ML-r2SCAN+rVV10 gives a-Si₁₉.₆Y₁₂.₉Sr₄.₄O₆₃ (remark: a learned potential made the glass) a modulus of elasticity in tension of 83 GPa. ML-r2SCAN+rVV10 predicts that amorphous Ni60Zn36B4 oxide (remark: a learned potential made the glass) has a modulus of elasticity in tension of 93 GPa. ML-r2SCAN+rVV10 gives amorphous tantalum-germanium-sulfur (3 at.% Ta, 9 at.% Ge and 88 at.% S) (remark: a learned potential made the glass) a modulus of elasticity in tension of 11 GPa. ML-r2SCAN+rVV10 gives a-Si₂₆.₁Al₄.₉B₂.₈Li₁.₄O₆₄.₇ (remark: a learned potential made the glass) a modulus of elasticity in tension of 66 GPa.